Approximate values from a learned model for real and hypothetical materials (not calculations)

[ML-r²SCAN+rVV10] non-crystalline ZrO2-SiO2-Al2O3-TiO2 (14.7 mol% SiO2, 8.4 mol% TiO2 and 5.3 mol% Al2O3, balance ZrO2) (remark: a learned potential made the glass): Young's modulus = 127 GPa
[ML-HSEsol] Ga15BAs16 (space group I-43m): estimated band gap = 1.35 eV
[ML-r²SCAN+rVV10 with HSE06 band edges] NdCuS2(001)/monoclinic BiVO4(010) interface (remark: 4f levels left out): valence offset (film less substrate) = 2.25 eV
[ML-DFT (r2SCAN)] trigonal YSi3O(0001) surface (space group P-3m1): ionization energy = 3.21 eV
[ML-r²SCAN with HSE06 band edges] Ti3Cu4/ZnO(0001) interface (remark: this method failed a lab check): electron barrier = -0.68 eV
[ML-r²SCAN+rVV10] Re(0001) on MgAl2O4(001) (remark: this method failed a lab check): work of separation = 0.88 J/m²
[ML-DFT (r2SCAN)] cubic Al (space group Fm-3m), dilute limit of La doping: heat of solution from its element = 0.45 eV
[ML-r²SCAN+rVV10 with HSE06 band edges] MgAs4(100) covered by tetragonal MoO2(001) (remark: this method failed a lab check): electron barrier = 0.90 eV
[ML-DFT (r2SCAN)] tetragonal Hf5MnZn4(1 0 1) surface (space group P4/mmm): work function = 3.88 eV
[ML-DFT (r2SCAN)] non-crystalline Si0.9Ta0.05B0.05OxNy (N/(N+O) = 0.2) (remark: a learned potential made the glass): static dielectric constant = 4.95
[ML-r²SCAN+rVV10] cubic Sc2Mg2Ge(1 1 0) surface (space group Fd-3m): surface energy = 1.10 J/m2
[ML-DFT (r2SCAN)] rhombohedral Nb6CN(10-17) surface (space group R3m): work function = 3.85 eV
[ML-DFT (r2SCAN)] triclinic GdBiNb5S14(PS4) (space group P1): energy of formation = -1.00 eV/atom
[ML-hybrid DFT (HSE06)] trigonal NaAl2GeAs (space group P3m1): estimated band gap = 0.72 eV
[ML-DFT (r2SCAN)] tetragonal ScAl2Si2 (space group P4/nmm): plasma frequency = 5.11 eV
[ML-DFT (r2SCAN)] YB2 (space group I41/amd), (110) surface: surface energy = 1.85 J/m2
[ML-DFT (r2SCAN)] Hf2WOs3 (space group R-3m), (0001) surface: work function = 3.30 eV
[ML-r²SCAN+rVV10] amorphous Si57Ba27Ge16 oxide (remark: a learned potential made the glass): formation energy = -2.88 eV/atom
[ML-r²SCAN+rVV10] amorphous Al66Zr26Hf8 oxide (remark: a learned potential made the glass): formation energy = -3.39 eV/atom
[ML-DFT (r2SCAN)] tetragonal Sc4PdCo5(1 0 5) surface (space group P4/mmm): work function = 4.02 eV
[ML-r²SCAN+rVV10] BaSnO3(100) with a CuInSe2(101) overlayer (remark: this method failed a lab check): work of separation = 0.85 J/m²
[ML-DFT (r2SCAN)] monoclinic Mn(IO3)2 (space group P21): shear modulus = 18.4 GPa
[ML-r²SCAN+U and HSE06] monoclinic KAg2FeV2O8 (space group Cm): static permittivity = 13.7
[an ML model of a dielectric-dependent hybrid + SOC] LaScO3/PbTiO3 interface (substrate: SrZr0.5Ti0.5O3(001)) (remark: this method failed a lab check): electron barrier from the first layer into the second = -2.77 eV
[ML-r²SCAN with hybrid band edges] a-Sr0.8In0.2O1.1/4H-SiC (remark: a learned potential made the glass; this method failed a lab check): electron barrier = -1.04 eV
[ML-hybrid DFT (HSE06)] CaRh2(P2O7)2 (space group P-1), (010) surface, from the bulk band edges: ionization energy = 7.14 eV
[ML-DFT (r2SCAN)] orthorhombic Ag2SbF5 (space group Cmcm): estimated band gap = 2.64 eV
[ML-r²SCAN+rVV10 with HSE06 band edges] HgCdO2(11-1) covered by Ti5Si4(001) (remark: this method failed a lab check): electron barrier = -0.09 eV
[ML-DFT (r2SCAN)] trigonal Mn5V5S12 (space group P-31c): bulk modulus = 79 GPa
[ML-HSE06, on the structure from r²SCAN] monoclinic LaInGeS4 (space group P21): electronic permittivity in HSE06 = 6.06
[ML-r²SCAN+rVV10] R-3c GaF3(10-14) on Pm-3m Cu3Au(100) (remark: this method failed a lab check): work of separation = 1.28 J/m²
[ML-DFT (r2SCAN)] BaSr2S3 (space group P-3m1) (remark: without LO-TO splitting): top optical phonon = 259 cm-1